{"compound": "Ba3Mn2FeF14", "space_group": "I41/amd", "method": "ML-r2SCAN+U", "m_h [mₑ]": 17.9}
{"compound": "BaSF6", "space_group": "C2/m", "method": "ML-r²SCAN", "m_h [mₑ]": 3.3}
{"compound": "ScInTe₃", "space_group": "C2/m", "method": "ML-r2SCAN+rVV10", "m_h [mₑ]": 0.46}
{"compound": "Sn3Ir2S3", "space_group": "R-3", "method": "ML-r2SCAN+rVV10", "m_h [mₑ]": 0.208}
{"compound": "Sc₃AgSiSe₇", "space_group": "P6₃", "method": "ML-r2SCAN+rVV10, without spin-orbit coupling, averaged at 300 K, over all directions", "avg. m_h* [mₑ]": 0.95}
{"compound": "Cs₃BS₃", "space_group": "R-3c", "method": "ML-r²SCAN", "m_h [mₑ]": 5.8}
{"compound": "Rb₃LiTl₂Ge₂I₁₄", "space_group": "I-4", "method": "ML-r2SCAN+rVV10", "m_h [mₑ]": 1.41}
{"compound": "Tl2SrO4", "space_group": "Pnma", "method": "ML-r²SCAN", "m_h [mₑ]": 2.38}
{"compound": "NaPO₃", "space_group": "Cmcm", "method": "ML-r²SCAN", "m_h [mₑ]": 3.4}
{"compound": "Zn₃BeS₄", "space_group": "P-43m", "method": "ML-r2SCAN+rVV10", "m_h [mₑ]": 0.80}
{"compound": "CsRbY3MgAlS8", "space_group": "P-1", "method": "ML-r²SCAN", "m_h [mₑ]": 2.32}
{"compound": "TlMnF₃", "space_group": "Pnma", "method": "ML-r2SCAN+U+rVV10", "m_h [mₑ]": 9.0}
{"compound": "Cs₂Tl₃OsO₆", "space_group": "C2/c", "method": "ML-r²SCAN", "m_h [mₑ]": 3.03}
{"compound": "Na₂BiScSe₄", "space_group": "P2/m", "method": "ML-r²SCAN", "m_h [mₑ]": 0.59}
{"compound": "KNbH₂Cl₈", "space_group": "P-1", "method": "ML-r2SCAN+rVV10", "m_h [mₑ]": 5.2}
{"compound": "Ca₅MnH₁₂", "space_group": "C2/m", "method": "ML-r2SCAN+U+rVV10", "m_h [mₑ]": 11.6}